Estimates, from a fitted model

ML-estimated energy gap [eV]:
HfF0.8Cl3.2 is 5.18
orthorhombic Cs2P (Pnma) is 0.90
Na0.5GePb1.75O1.2S2.8 is 2.32
NaLa7Al2Cu2O16 is 2.45
EuCuTe3Pb is 0.75
LuSe2Ag is 1.79
AgTePI2 is 1.54
Pb0.6Sn0.4S is 0.91
HfGeSe4 is 1.27
Re2Bi3PO10 is 1.71
Si0.046Ge0.945Ce0.0067Ti0.0022 is 0.68
triclinic Cs4MnSb2S8 (P-1) is 2.00
CsTi0.11W1.89O6 is 3.11
Zn1.02Cu2.02Si0.41Ag0.04Ge0.57Se4 is 1.58
Zn2AsN3 is 2.85
K3Zn3BiSe6 is 1.80
SrTi3In2O10 is 3.24
LiZnSbO4 is 3.78
HfS0.26Se1.74 is 1.19
ZnN3 is 4.21
AgBiSTe is 0.31
Eu2NaCu3S5 is 1.22
YHSe0.8Te0.2 is 1.90
Zn0.4Mg0.6Be2N2 is 4.34